Estimates, from a fitted model

# ML-estimated specific electrical resistance [μΩ cm]; ML-estimated thermal conductivity [W/(m K)]; ML-estimated Debye temperature θ_D [K]; ML-estimated hardness [GPa]; ML-estimated melting point T_m [K]
Ce3In0.92Ga0.08C0.934N0.025 180 1.46 216 3.34 1473
Y3Si3Ni2 (Cmcm) 77 11.5 421 7.3 1835
GdNi2C2B 61 20.1 437 9.6 1851
NdAl4Ga2Au (R-3m) 27 29.9 331 4.81 1295
Pr11Ni4Sn9 intermetallic 180 2.23 237 3.52 1508
GdAl3Ge (gadolinium aluminum germanide) 57 16.3 343 3.90 1334
CaHfTlC (calcium hafnium thallium carbide) (P63/mmc, #194) 39 22.3 271 3.14 1784
Hf2OTe 110 5.3 249 6.6 2187
Fe0.0625Co1.1875Ge (iron cobalt germanide) 110 7.1 410 8.0 1268
Cs(OsTe3)2 280 2.35 145 2.23 1248
PrOs4Bi12 intermetallic (Im-3, #204) 260 1.50 168 2.35 1119
YbErPt intermetallic 57 10.3 168 2.52 1640
Pt0.94Ir0.06CoO2 4.3 190 438 11.6 1871
SrMnCu4 intermetallic 29 27.5 270 3.75 1122
Ba0.8Eu0.2 intermetallic 90 1.83 107 0.347 971
TaMn2Si 110 13.4 451 12.4 1953
Tm3Fe3Ga2Si 170 2.46 306 7.5 1509
LaVC2 (lanthanum vanadium carbide) 130 8.1 474 13.6 2325
TlTi2C MAX phase 21 40.5 433 3.96 2037
Sn7Fe3 intermetallic 90 6.9 289 3.48 1053
Nd2S (neodymium sulfide) 110 9.6 240 2.15 1935
TaCo intermetallic 45 21.0 334 12.3 2042
BaIr2As2 75 12.5 239 5.0 1801
SrRh3Sn2 intermetallic 39 22.2 316 6.5 1756
CdSbPt5 33 23.2 224 2.80 1482
MnRhO2 (manganese rhodium oxide) 16 53 403 6.9 1780
La2Ni2Sn intermetallic 78 10.8 220 3.72 1285
YbNbSi3 (ytterbium niobium silicide) 80 8.4 425 9.4 1838
Ti2AgS4 400 1.92 277 2.58 1493
NdB2Ni2Sn 50 18.8 395 9.2 1632
CePtIn3.59Zn0.41 intermetallic 41 19.3 209 3.08 1295
InVSb3 (indium vanadium antimonide) 110 3.07 190 2.89 915